ML estimates for real and hypothetical materials.

Compound	Space group	Case	Theory	Remark	VBM depth below vacuum [eV]
AgRb₂BrF₈	Immm, no. 71	(112) surface, from the bulk band edges	ML-r2SCAN	-	7.76
Zn₂As₂O₇	C2/m, no. 12	(20-3) surface, from the bulk band edges	ML-HSE06	-	9.23
Sr3ZrO5	P1	(10-1) surface, from the bulk band edges	ML-HSE06	-	4.73
Cu₃Sm₃Sb₄	I-43d, no. 220	(332) surface, from the bulk band edges	ML-HSE06	4f levels left out	4.42
SrH₂P₂O₇	C2/c, no. 15	(010) surface, from the bulk band edges	ML-r2SCAN	-	8.15
C8H18N2O12Se2V2	P-1	(112) surface, from the bulk band edges	ML-HSE06	-	7.12
CaSnAsP	Cc	(010) surface, from the bulk band edges	ML-HSE06	-	4.55
C₇H₇NO₃	P-1, no. 2	(001) surface, from the bulk band edges	ML-HSE06	-	6.23
CrNbO₄	C2/m, no. 12	(010) surface, from the bulk band edges	ML-r²SCAN+U	-	5.94
Ta₃Ca₂O₈	C2/m, no. 12	(110) surface, from the bulk band edges	ML-r²SCAN+U	-	3.34
MoLiSbO₆	Pbcn, no. 60	(130) surface, from the bulk band edges	ML-r2SCAN	-	8.52
ZrTb₂S₅	Pnma, no. 62	(110) surface, from the bulk band edges	ML-r2SCAN	4f levels left out	5.75
Hf₂Y₂O₇	C2/m, no. 12	(111) surface, from the bulk band edges	ML-HSE06	-	7.11
ZnCaBaSbAs	Cmc2₁, no. 36	(100) surface, from the bulk band edges	ML-HSE06	-	3.58
VZnAsO₆	P-31c, no. 163	(0001) surface, from the bulk band edges	ML-r2SCAN	-	7.72
CrGeS₃	R-3, no. 148	(01-12) surface, from the bulk band edges	ML-r²SCAN+rVV10	-	5.98